Neural-network predictions for real and hypothetical materials (not calculations):

Calculations on the (101) CdZn3Te4 surface (space group #121) with ML-DFT (r2SCAN) yield an ionisation energy of 5.5 eV.

With ML-DFT (r2SCAN), we obtain for the (010) NaBaZnGaS4 surface (space group #7) an ionisation energy of 5.5 eV.

Calculations on the (01-1) surface of C16H12N2O4S (space group P-1) with ML-r2SCAN+rVV10 yield an ionisation energy of 5.6 eV.

With ML-DFT (r2SCAN), we obtain for the (20-1) surface of Ca2Zr5N8 (space group C2/m) an ionisation energy of 4.2 eV.

Calculations on the (210) Ni2GeO4 surface (space group #62) with ML-r2SCAN+U yield an ionisation energy of 6.4 eV.

Calculations on the (1-11) Cs2Na2LiSi2Ge3 surface (space group #1) with ML-DFT (r2SCAN) yield an ionisation energy of 2.4 eV.

With ML-r2SCAN+rVV10, we obtain for the (011) AuO2Br surface (space group #20) an ionisation energy of 6.9 eV.

Calculations on the (010) surface of CsHg2F5 (space group P21/c) with ML-DFT (r2SCAN) yield an ionisation energy of 7.0 eV.

Calculations on the (211) AgPbAuSe2 surface (space group #15) with ML-DFT (r2SCAN) yield an ionisation energy of 5.1 eV.

Calculations on the (010) Cs2LiInAs2 surface (space group #72) with ML-r2SCAN+rVV10 yield an ionisation energy of 1.6 eV.

Calculations on the (0001) MgAl4N4 surface (space group #166) with ML-DFT (r2SCAN) yield an ionisation energy of 3.9 eV.

Calculations on the (21-2) ZnBeSnSiN4 surface (space group #7) with ML-DFT (r2SCAN) yield an ionisation energy of 5.3 eV.

With ML-r2SCAN+rVV10, we obtain for the (031) FrW2(NO2)F14 surface (space group #38) an ionisation energy of 9.4 eV.

Calculations on the (100) CdInAlTe4 surface (space group #33) with ML-DFT (r2SCAN) yield an ionisation energy of 5.6 eV.

Calculations on the (010) surface of Ba2AmSbO6 (space group Cm) with ML-DFT (r2SCAN) yield an ionisation energy of 4.1 eV.

With ML-DFT (r2SCAN), we obtain for the (110) Ba24Sr11CdO36 surface (space group #25) an ionisation energy of 3.3 eV.

Calculations on the (001) NiSeO3 surface (space group #62) with ML-r2SCAN+rVV10 yield an ionisation energy of 6.4 eV.

Calculations on the (110) Sr2FeN2 surface (space group #139) with ML-DFT (r2SCAN) yield an ionisation energy of 3.1 eV.

Calculations on the (130) Zr2VO2N3 surface (space group #63) with ML-DFT (r2SCAN) yield an ionisation energy of 5.2 eV.

With ML-DFT (r2SCAN), we obtain for the (010) PdAsO4 surface (space group #15) an ionisation energy of 7.6 eV.

Calculations on the (10-14) KInS2 surface (space group #166) with ML-r2SCAN+rVV10 yield an ionisation energy of 5.2 eV.

Calculations on the (001) GaSbSe surface (space group #52) with ML-r2SCAN+rVV10 yield an ionisation energy of 5.6 eV.

Calculations on the (001) FeSe surface (space group #10) with ML-r2SCAN+rVV10 yield an ionisation energy of 5.0 eV.

Calculations on the (001) SrNdSbS4 surface (space group #62) with ML-r2SCAN+rVV10 (remark: 4f levels left out) yield an ionisation energy of 5.3 eV.